Estimates, from a fitted model

compound | ML-estimated ε_∞
YNbS4 | 8.2
Mg0.5Mn0.5F2 | 1.95
Ga2S0.04O2.96 | 3.61
diholmium tritelluride (Ho2Te3) | 9.9
Ba2Cu(ClO)2 | 4.36
K2.8Na1.2P2Zn (R-3m) | 4.74
Mg0.1Ni0.9O | 4.91
Cs6Rb3Ga4F21 | 2.04
NaAs | 8.4
Zr3SiO8 | 4.37
Na3BiSe3O9 | 3.36
Mg2Tb3P3O14 | 3.05
Fe1.02Te0.9Se0.1 | 13.1
Ga2PtSe4 | 8.4
NaAlS2 | 3.83
Lu0.8Y0.2I3 | 4.23
Cu0.05Hf0.95S2 | 7.4
Ba4ZrSb4 | 9.4
SrFeF4 | 2.08
IS | 5.8
Al0.56In0.03Ga0.41As0.2N0.8 | 5.5
Ba2PO4 (I4/mmm) | 3.24
Mg0.96Fe0.04O | 3.01
MnBi0.5Sb1.5Se4 | 14.6